Surrogate-model predictions

Compound	Space group	System	Functional	Result
hexagonal La2O3	P-3m1	Al on La's site next to Ca on La's site	ML-estimated hybrid DFT (HSE06)	binding energy (positive if they attract) (Al_La(+1) + Ca_La(0) → Al_La–Ca_La(+1)) 0.42 eV
ordered Hf₀.₅Zr₀.₅O₂	Pc	oxygen–vacancy complex (Oᵢ–v_Hf), an ordered alloy	ML-estimated hybrid DFT (HSE06)	binding energy (positive if they attract) (v_Hf(-4) + O_i(-2) → v_Hf–O_i(-6)) -0.12 eV
α-Al₂O₃	-	lithium–lanthanum complex (Li_Al–La_Al)	ML-hybrid DFT (HSE06)	binding energy (positive if they attract) (La_Al(0) + Li_Al(+1) → La_Al–Li_Al(+1)) 1.62 eV
GaSb	-	selenium–carbon complex (Se_Sb–C_Sb)	estimated hybrid DFT (HSE06)	binding energy (positive if they attract) (Fermi level at mid-gap) 0.13 eV
h-BN	P6₃/mmc	lithium–gallium complex (Liᵢ–Ga_B)	estimated hybrid DFT (HSE06)	binding energy (positive if they attract) (between neutral defects) 1.79 eV
β-Si3N4	P63/m	Br on N's site next to P on Si's site	estimated hybrid DFT (HSE06)	binding energy (positive if they attract) (Fermi level at the valence band's top) -1.37 eV
diamond-cubic Ge	Fd-3m	Al on Ge's site next to interstitial C	ML-predicted hybrid DFT (HSE06)	binding energy (positive if they attract) (Al_Ge(-1) + C_i(+1) → Al_Ge–C_i(0)) 0.9 eV
3C-SiC	F-43m	Ru on Si's site next to interstitial Fe	ML-estimated hybrid DFT (HSE06)	binding energy (positive if they attract) (Fermi level at the conduction band's bottom) 0.91 eV
wurtzite GaN	P63mc	Y on Ga's site next to interstitial Li	ML-predicted hybrid DFT (HSE06)	binding energy (positive if they attract) (Y_Ga(0) + Li_i(+1) → Y_Ga–Li_i(+1)) 0.11 eV
bixbyite In2O3	Ia-3	Ca on In's site next to a vacancy of O	ML-estimated hybrid DFT (HSE06)	binding energy (positive if they attract) (Ca_In(0) + v_O(+2) → Ca_In–v_O(+2)) 0.47 eV
monoclinic ZrO₂	P2₁/c	oxygen–copper complex (Oᵢ–Cuᵢ)	estimated hybrid DFT (HSE06)	binding energy (positive if they attract) (Cu_i(+1) + O_i(-2) → Cu_i–O_i(-1)) 0.78 eV
AlN	-	rhenium–iron complex (Re_Al–Fe_Al)	estimated hybrid DFT (HSE06)	binding energy (positive if they attract) (Fe_Al(0) + Re_Al(0) → Fe_Al–Re_Al(0)) 0.82 eV